Estimates, from a fitted model

Columns: ML-estimated transverse speed of sound [km s⁻¹]; ML-estimated mean atomic volume [Å³]; ML-estimated thermal conductivity k [W/(m K)]
Mn1.071Zn0.009Cu0.014Ag0.006Te: 1.87 26 2.1
Rb4Y3F13: 2.21 17.9 1.9
K8Zn13.44Cu4.56Sb28: 1.90 28 2.2
GaIr2N: 2.45 12.5 18
RbPS3: 1.59 27 1.2
Rb2Zn3SiAs4: 2.23 24 1.6
Ti2AlC0.7N0.3: 5.4 13.6 30
BrF0.1Cl0.9: 1.23 30 0.8
In3HgCl11: 1.40 28 0.65
CsScO2: 2.63 18.7 2.4
HfAg1.97Cu0.03S3 (Cmce, No. 64): 1.68 20 0.43
Gd3Hg2F11: 1.94 14.4 1.8
Tl0.9Pb0.1: 0.73 28 23
Cs5Se12F5: 1.28 31 0.62
Zn3SnGe2Sb2P4: 2.80 23 4.0
SCO3 (Pnma, No. 62): 2.02 13.9 2.9
Ca0.2Mg1.8Si0.79Sn0.2Sb0.01: 4.20 22 2.7
BaCo2Se4: 1.80 23 1.3
Al13Ag3S21: 2.78 21 2.0
Rb4Mn2Sb2S7: 1.69 29 0.9
Li0.004Zn0.009Mn1.071TeAg0.016: 1.87 26 2.0
KMgN: 3.59 16.9 5.5
Ca3Hf3Be6N10: 4.46 10.9 4.7
Ag2S0.93Se0.07: 1.13 19.3 0.28